Neural-network predictions for known or invented materials (not first-principles results)

At the ML-DFT-r2SCAN level, a (1 0 1)-oriented Pt₂Rh₃Cu surface [#123] shows a γ_surf of 2.16 J m⁻².

At the ML-r²SCAN+rVV10 level, the (331) surface of Cs2SCl6 [Fm-3m] shows a γ_surf of 0.21 J m⁻².

At the ML-DFT-r2SCAN level, a (0 0 1)-oriented Sc₄HfC₄ surface [#87] shows a γ_surf of 1.37 J m⁻².

At the ML-DFT-r2SCAN level, a (0 0 1)-oriented Fe₄Ti₅Hf surface [#123] shows a γ_surf of 1.98 J m⁻².

According to ML-DFT-r2SCAN, a (213̄1)-oriented Nb₁₁CaO₁₂ surface [#155] has a γ_surf of 1.76 J m⁻².

According to ML-r²SCAN+rVV10, a (1 1 2)-oriented GaSnAgPo₃ surface [#8] has a γ_surf of 0.33 J m⁻².

According to ML-DFT-r2SCAN, a (1 1 0)-oriented Cd₈Zn₈Si₁₆As₃₁P surface [#1] has a γ_surf of 0.67 J m⁻².

At the ML-r²SCAN+rVV10 level, the (010) surface of SrPtIn [Pnma] shows a γ_surf of 1.04 J m⁻².